ML-r2SCAN with hybrid band edges predicts that the 4H-SiC–a-S2B2O9 interface (remark: a learned potential made the glass; this method failed a lab check) has an electron barrier of 4.41 eV.